formula & symmetry & system & functional & lattice contribution to the thermal conductivity [W/mK] \\
\hline
monoclinic barium gallium iridium oxide (BaGa2Ir2O7) & #11 & at 300 K & ML-r2SCAN & 4.2 \\
rhombohedral N10 Na9 P5 Rb6 & #160 & at 300 K & ML-r2SCAN & 0.81 \\
orthorhombic Mo1 P1 Se4 & #63 & at 300 K & ML-r2SCAN+U & 6.3 \\
NdAs2S4Cl & P4/mmm & at 300 K & ML-r2SCAN & 2.02 \\
Mg3SiO5 & R3m & at 300 K & ML-r2SCAN & 8.7 \\
CdBe3O4 & I-42m & at 300 K & ML-r2SCAN & 15.9 \\
cubic antiperovskite Mg3SbN & - & at 300 K & ML-r2SCAN & 8.6 \\
orthorhombic calcium magnesium phosphide (Ca2MgP2) & #36 & at 300 K & ML-r2SCAN & 4.1 \\
monoclinic Fe6 Li9 Mn1 O32 P8 & #6 & at 300 K & ML-r2SCAN+U & 3.03 \\
triclinic Bi1 K1 P2 S6 & #1 & at 300 K & ML-r2SCAN & 0.58 \\
monoclinic strontium scandium titanium sulfide (SrSc2TiS6) & #15 & at 300 K & ML-r2SCAN & 1.81 \\
Ba2LaInS5 & Cmc21 & at 300 K & ML-r2SCAN+rVV10 & 1.62 \\
GeGa2Te4 & P2/m & at 300 K & ML-r2SCAN+rVV10 & 1.39 \\
orthorhombic Mg5 O2 P2 & #46 & at 300 K & ML-r2SCAN+rVV10 & 3.06 \\
monoclinic Bi1 In1 Se1 Te2 & #11 & at 300 K & ML-r2SCAN+rVV10 & 0.84 \\
antifluorite dipotassium sulfide & - & at 300 K & ML-r2SCAN+rVV10 & 4.6 \\
rhombohedral cesium indium selenide (CsInSe2) & #166 & at 300 K & ML-r2SCAN & 1.29 \\
orthorhombic cupric fluoride (CuF2) & #64 & at 300 K & ML-r2SCAN+rVV10 & 6.1 \\
monoclinic Ge9 Mg2 O30 Y6 Zn1 & #11 & at 300 K & ML-r2SCAN & 3.41 \\
orthorhombic Mg9 Mn2 O14 Sb1 & #18 & at 300 K & ML-r2SCAN+U & 9.0 \\
orthorhombic Ni2 O5 Te1 & #62 & at 300 K & ML-r2SCAN & 7.4 \\
orthorhombic lanthanum tantalum oxide (La3TaO7) & #20 & at 300 K & ML-r2SCAN & 2.50 \\
monoclinic Cu2 Ge1 Mn1 S2 Te2 & #5 & at 300 K & ML-r2SCAN & 4.6 \\
Sr3ZnPtO6 & R-3c & at 300 K & ML-r2SCAN+U & 2.33 \\
tetragonal Al16 C8 S7 Se1 & #82 & at 300 K & ML-r2SCAN & 42 \\
SrZnTi2O6 & Pmc21 & at 300 K & ML-r2SCAN & 3.30 \\
monoclinic silver gallium actinium oxide (Ag3GaAc4O9) & #11 & at 300 K & ML-r2SCAN & 1.80 \\
triclinic bismuth hafnium oxide (BiHf7O16) & #1 & at 300 K & ML-r2SCAN & 4.3 \\
trigonal Al3 Ca3 Hf2 Nb1 O14 & #150 & at 300 K & ML-r2SCAN & 1.35 \\
triclinic C21 Mg2 O48 Sr4 & #1 & at 300 K & ML-r2SCAN & 0.95 \\
Y2Fe3BiMoO10 & R-3 & at 300 K & ML-r2SCAN+U & 2.81 \\
orthorhombic Be2 Hg1 Se1 Te2 & #36 & at 300 K & ML-r2SCAN+rVV10 & 2.80 \\